Machine-learning estimates, not calculations

beta-Si3N4 (P63/m), In incorporated on the Si sublattice adjacent to O in an interstitial position (In_Si–O_i)
functional: ML-predicted HSE06
remark: shallow levels aren't counted
transition level above valence band (-1/-3): 2.99 eV

MgO (Fm-3m), Li incorporated on the Mg sublattice adjacent to Cl in an interstitial position (Li_Mg–Cl_i)
functional: estimated HSE06
remark: shallow levels aren't counted
transition level above valence band (0/-1): 3.75 eV

4H-SiC, Cl incorporated on the C sublattice adjacent to Sr incorporated on the Si sublattice (Cl_C–Sr_Si)
functional: ML-predicted HSE06
remark: shallow levels aren't counted
transition level above valence band (+2/+1): 0.6 eV

C (Fd-3m), S on C's site next to interstitial Cl
functional: ML-estimated HSE06
remark: shallow levels aren't counted
transition level above valence band (0/-1): 4.29 eV

hexagonal La2O3, Ge incorporated on the La sublattice adjacent to K in an interstitial position (Ge_La–K_i)
functional: ML-predicted HSE06
remark: shallow levels aren't counted
transition level above valence band (0/-2): 4.27 eV

o-HfO2 (Pca21), La incorporated on the Hf sublattice adjacent to K in an interstitial position (La_Hf–K_i)
functional: ML-estimated HSE06
remark: shallow levels aren't counted
transition level above valence band (0/-2): 5.69 eV

rhombohedral LaAlO3, B incorporated on the Al sublattice adjacent to Ni in an interstitial position (B_Al–Ni_i)
functional: ML-predicted HSE06
remark: shallow levels aren't counted
transition level above valence band (-1/-2): 5.32 eV

alpha-SnO, Fe incorporated on the Sn sublattice adjacent to N in an interstitial position (Fe_Sn–N_i)
functional: estimated HSE06
remark: shallow levels aren't counted
transition level above valence band (+1/0): 0.14 eV

wurtzite ZnO (P63mc), Ag incorporated on the Zn sublattice adjacent to C incorporated on the O sublattice (Ag_Zn–C_O)
functional: ML-estimated HSE06
remark: shallow levels aren't counted
transition level above valence band (+5/+3): 0.19 eV

HfZrO4 (Pc), Be incorporated on the Hf sublattice adjacent to Ta incorporated on the Zr sublattice (Be_Hf–Ta_Zr), alloy in an ordered configuration
functional: estimated HSE06
remark: shallow levels aren't counted
transition level above valence band (-3/-5): 5.47 eV

α-quartz SiO2 (P3221), As incorporated on the Si sublattice adjacent to Li in an interstitial position (As_Si–Li_i)
functional: ML-predicted HSE06
remark: shallow levels aren't counted
transition level above valence band (0/-2): 7.29 eV

hexagonal BN, S incorporated on the N sublattice adjacent to Sb incorporated on the B sublattice (S_N–Sb_B)
functional: surrogate HSE06
remark: shallow levels aren't counted
transition level above valence band (0/-1): 3.85 eV

β-Ga2O3 (C2/m), N on O's site next to Sn on Ga's site
functional: estimated HSE06
remark: shallow levels aren't counted
transition level above valence band (+1/0): 1.69 eV

zinc-blende SiGe (F-43m), Cd incorporated on the Si sublattice adjacent to Sr incorporated on the Ge sublattice (Cd_Si–Sr_Ge), alloy in an ordered configuration
functional: surrogate HSE06
remark: shallow levels aren't counted
transition level above valence band (-1/-2): 0.82 eV

alpha-Al2O3 (R-3c), N on O's site next to interstitial C
functional: estimated HSE06
remark: shallow levels aren't counted
transition level above valence band (-1/-3): 6.19 eV

tetragonal GeO2, C in an interstitial position adjacent to K in an interstitial position (C_i–K_i)
functional: estimated HSE06
remark: shallow levels aren't counted
transition level above valence band (0/-1): 3.7 eV